Machine-learning estimates for known or invented materials (not first-principles results)

LiAg3Te2 (001) in C2/m; ML-r2SCAN+rVV10; predicted Eg,surf 0.53 eV
BaAs4Te2 (210) in Pnma; ML-r2SCAN+rVV10; predicted Eg,surf 0.81 eV
arsenious sulfide (010) in P21/c; ML-r2SCAN+rVV10; predicted Eg,surf 2.05 eV
CsGeO3 in I4/mcm, (102) surface; ML-DFT (r2SCAN); predicted Eg,surf 1.81 eV
CrH16Mo8O2Br2 (010) in P-1; ML-r2SCAN+rVV10; predicted Eg,surf 0.84 eV
C10H22MgO2 (101) in C2/c; ML-DFT (r2SCAN); predicted Eg,surf 2.82 eV
Ba7MgSe4S4 (10-4) in P21/c; ML-r2SCAN+rVV10; predicted Eg,surf 2.22 eV
B2HfO4F2 (010) in Pnma; ML-DFT (r2SCAN); predicted Eg,surf 5.72 eV
LuSc5N6 (40-3) in C2/m; ML-DFT (r2SCAN); predicted Eg,surf 0.39 eV
CoSc2Se4 (111) in Fd-3m; ML-DFT (r2SCAN); predicted Eg,surf 0.45 eV
BaInNb2N5 (010) in Cmcm; ML-DFT (r2SCAN); predicted Eg,surf 0.84 eV
MgP2O7 (010) in Fdd2; ML-r2SCAN+U; predicted Eg,surf 3.63 eV
BaBiO2Br (010) in Cmcm; ML-DFT (r2SCAN); predicted Eg,surf 3.48 eV
LaGaTeSe2 (001) in Pbcm; ML-DFT (r2SCAN); predicted Eg,surf 1.15 eV
potassium cadmium trifluoride (210) in Pm-3m; ML-DFT (r2SCAN); predicted Eg,surf 3.47 eV
Pd2SrSe3 (100) in Imm2; ML-DFT (r2SCAN); predicted Eg,surf 0.02 eV
Zr3WN6 (110) in Cmc21; ML-DFT (r2SCAN); predicted Eg,surf 2.11 eV
Zn2CoTa2O8 in C2/c, (100) surface; ML-r2SCAN+U; predicted Eg,surf 3.32 eV
tellurium disulfide (001) in Pbca; ML-r2SCAN+rVV10; predicted Eg,surf 1.01 eV
Ba3Sb2S8 (02-21) in P-3m1; ML-r2SCAN+rVV10; predicted Eg,surf 1.57 eV
BaAl2Te4 (100) in P4/nbm; ML-r2SCAN+rVV10; predicted Eg,surf 1.89 eV
Hf2N2Po (001) in Immm; ML-DFT (r2SCAN); predicted Eg,surf 0.49 eV
CaLa2SiS5 (102) in I4/mcm; ML-DFT (r2SCAN); predicted Eg,surf 0.84 eV
Ca2AuBi (111) in Fm-3m; ML-DFT (r2SCAN); predicted Eg,surf 0.26 eV